A machine-learned model estimated all of the following values to approximate the stated functional; they are not calculations or measurements. Some random noise has been added.

The estimated HSE06 data give the association energy (energy released on pairing, with all species neutral) for the nearest-neighbour configuration of Cr substituting for Si and In occupying one Si site in SiGe as about 0.73 eV.
Using estimated HSE06, we find that the defect-pair binding energy (all species neutral, positive for attraction) for the first-neighbour pair formed by the Na-on-Ge substitution and one N atom in an interstitial position in SiGe (F-43m) is about 2.4 eV.
Next is the nearest-neighbour configuration of C at a site normally held by Ge and Ga at a site normally held by Si in SiGe (F-43m), where estimated HSE06 puts the neutral binding energy (referenced to the two isolated neutral defects, positive if pairing is favoured) at 0.6 eV.
We consider a vacancy with two B and two C on neighbouring lattice sites in germanium, for which the estimated HSE06 cluster binding energy (isolated neutral vacancy and dopants minus the neutral cluster) is about 0.83 eV.
Based on estimated HSE06, the capture energy (drop in energy on adding one neutral interstitial to the neutral cluster) for a vacant site bordered by four Bi in substitutional positions in silicon with the Mo_i defect attached is estimated at 0.36 eV.
According to estimated HSE06, the total neutral-cluster binding energy for a vacancy whose nearest neighbours include one P and one Mg in Ge (Fd-3m) equals about 3.63 eV.
Here the interstitial-to-cluster binding energy for Si (Fd-3m) containing a single vanadium interstitial attached to a vacancy with four N on neighbouring lattice sites (remark: all defects neutral) is given by estimated HSE06 as about 0.1 eV.
The estimated HSE06 result for the association energy (energy released on pairing, with all species neutral) of one Sc atom in place of a host Si atom adjacent to one Mo atom in place of a host Si atom in Si (Fd-3m) is 2.1 eV.
According to estimated HSE06, the pairwise binding energy for the nearest-neighbour pair of an interstitial Zn atom and an interstitial Pt atom in SiGe, ordered as zinc blende (the real alloy is random) (remark: all defects neutral) equals 0.9 eV.
In estimated HSE06, the sequential binding energy (energy with which the preformed neutral cluster holds one further neutral interstitial) associated with the Cl_i defect added to a dopant-vacancy complex of composition Ge3V in silicon is 3.5 eV.
In the estimated HSE06 description of the first-neighbour pair formed by Ni at a site normally held by Si and the V_Ge defect in SiGe (F-43m), the pair binding strength (energy by which the neutral pair lies below its separate neutral constituents) is about 1.3 eV.
Note that the estimated HSE06 binding energy (energy released when two neutral defects form a neutral pair) for the first-neighbour pair formed by C at a site normally held by Si and Cu substituting for Ge in SiGe, ordered as zinc blende (the real alloy is random) is about 0.7 eV.
The pairing energy (isolated neutral defects minus neutral pair, positive if bound) for W on the Ge sublattice next to Li at an interstitial site in SiGe (F-43m), according to estimated HSE06, is 1.44 eV.
For a system consisting of a pair of adjacent defects in germanium comprising Ga substituting for Ge and an extra Mn atom between lattice sites, the estimated HSE06 neutral-state binding energy is 1.6 eV.
What does estimated HSE06 give for the defect binding energy (pair and separate parts all uncharged, positive means bound) of Fe substituting for Ge paired with an interstitial Ru atom at nearest-neighbour distance in SiGe (F-43m)? 1.9 eV.
